A fitted model's guesses for real and hypothetical materials (not calculations).

We ran ML-r²SCAN+rVV10 on KLiThTe3 (No. 63) and found that its hole mass is 1.13 m_e. When the (110) surface of SrMgIn2O5 (Pnnm) (from the bulk band edges) is calculated with ML-r²SCAN, the ionization energy is 5.38 eV.